Values estimated by a neural network for materials that may not exist

We ran ML-DFT-r2SCAN on Ca2P3 in P2/c and found that its effective mass of a hole (m*_h) is 1.05 m_e.
When Sr2La2O5 in R-3m is calculated with ML-r²SCAN+rVV10, the effective mass of a hole (m*_h) is 2.30 m_e.
We ran ML-r²SCAN+rVV10 on C10F8BrN in P21/c, No. 14 and found that its effective mass of a hole (m*_h) is 6.8 m_e.
When Ga2S3 in Cc, No. 9 (carriers: holes) is calculated with ML-HSE06 with spin-orbit coupling where it matters, averaged at 300 K, over all directions, the HSE06 mean hole effective mass m_h* is 1.26 m_e.
We ran ML-r²SCAN+U on KFe8Ag3Cl24 in R3c, No. 161 and found that its effective mass of a hole (m*_h) is 18.0 m_e.
When Ga3AlF6 in Ibca is calculated with ML-DFT-r2SCAN, the effective mass of a hole (m*_h) is 2.25 m_e.
When Rb4SnS4 in P-421c, No. 114 is calculated with ML-DFT-r2SCAN, the effective mass of a hole (m*_h) is 6.9 m_e.
We ran ML-r²SCAN+U on Ac2AlVO6 in R-3, No. 148 and found that its effective mass of a hole (m*_h) is 8.1 m_e.
We ran ML-r²SCAN+rVV10 on C12H8ClN3OS in P-1 and found that its effective mass of a hole (m*_h) is 7.8 m_e.
When CaSn3F12 in C2/m, No. 12 is calculated with ML-DFT-r2SCAN, the effective mass of a hole (m*_h) is 3.13 m_e.
We ran ML-DFT-r2SCAN on Bi3AsS6 in P31c, No. 159 and found that its effective mass of a hole (m*_h) is 1.09 m_e.
When Tl2ReBr2Cl4 in I4/m, No. 87 is calculated with ML-r²SCAN+rVV10, the effective mass of a hole (m*_h) is 2.98 m_e.